formula, method, remark, conduction-band edge of the film above that of the substrate [eV]
Si2CN4(100) with a LiF(100) overlayer, ML-r²SCAN+rVV10 with HSE06 band edges, -, 2.50
TeO2(101) with an InBO3(10-11) overlayer, ML-r²SCAN+rVV10 with HSE06 band edges, -, -0.03
"SiGe(110) with a NaF(100) overlayer, lattice match 2", ML-r²SCAN+rVV10 with HSE06 band edges, -, 3.24
R-3m RbHoSe2(0001) on P-31m BaSb2O6(10-12), ML-r²SCAN+rVV10 with HSE06 band edges, 4f levels left out, 2.04
P63/mmc WS2(0001) on Pm-3m SrZrO3(100), ML-r²SCAN+rVV10 with HSE06 band edges, -, -2.87
SnNb2O6(100) with a La2O2S(01-11) overlayer, ML-r²SCAN+rVV10 with HSE06 band edges, -, 0.99
cubic ZnS(110) with a V2O5(001) overlayer, ML-r²SCAN+rVV10 with HSE06 band edges, -, -2.88
F-43m ZnS(110) on P-31m CdAs2O6(10-10), ML-r²SCAN+rVV10 with HSE06 band edges, -, 1.84
ZnSnSb2(110) with a Bi2MgO6(110) overlayer, ML-r²SCAN+rVV10 with HSE06 band edges, -, -1.23
PbSe(110) with a Li2S(110) overlayer, ML-r²SCAN+rVV10 with HSE06 band edges, -, 2.37
CuBS2(101) with an YCuS2(100) overlayer, ML-r²SCAN+rVV10 with HSE06 band edges, -, -0.72
cubic LaAlO3(110) with a trigonal Pr2O3(0001) overlayer, ML-r²SCAN+rVV10 with HSE06 band edges, 4f levels left out, 0.77
Fm-3m ZrO2(111) on P63/mmc WSe2(0001), ML-r²SCAN+rVV10 with HSE06 band edges, -, 0.86
ZnO(11-20) with a Cu2ZnSiTe4(001) overlayer, ML-r²SCAN+rVV10 with HSE06 band edges, -, 0.20
ZnSiAs2(110) with an Ag3AsS3(11-20) overlayer, ML-r²SCAN+rVV10 with HSE06 band edges, -, -0.28
Ta3N5(110) with a cubic CdSe(110) overlayer, ML-r²SCAN+rVV10 with HSE06 band edges, -, -0.46
Pmmm KAuO2(010) on P63mc BeO(10-10), ML-r²SCAN+rVV10 with HSE06 band edges, -, -2.41
MgAl2C2(10-11) with a SiO2(001) [I-42d] overlayer, ML-r²SCAN+rVV10 with HSE06 band edges, -, 0.79
Te2O5(001) with a hexagonal ZnS(10-10) [4H polytype] overlayer, ML-r²SCAN+rVV10 with HSE06 band edges, -, 1.88
cubic BN(100) with a Sm2O2Te(103) overlayer, ML-r²SCAN+rVV10 with HSE06 band edges, 4f levels left out, -2.92
"Sr3Sn2O7(100) with an AlAs(110) overlayer, lattice match 2", ML-r²SCAN+rVV10 with HSE06 band edges, -, 0.53
"cubic GeTe(100) with a WO3(001) overlayer, lattice match 2", ML-r²SCAN+rVV10 with HSE06 band edges, -, -1.33
BaSiN2(010) with a LiZnP(110) overlayer, ML-r²SCAN+rVV10 with HSE06 band edges, -, -2.32
tetragonal ZrO2(001) with a Na2Te(111) overlayer, ML-r²SCAN+rVV10 with HSE06 band edges, -, 0.54